Estimates for ideal, clean interfaces

formula & functional & remark & work of interfacial separation [J/m2] \\
\hline
YMg(100) on top of CaMoO$_{4}$(001) & ML-r2SCAN+rVV10 & this method failed a lab check: work of separation & 3.54 \\